Estimates, from a fitted model

Does anyone have the ML-estimated static dielectric constant of GdLu3B4S12 handy?
It's 13.1.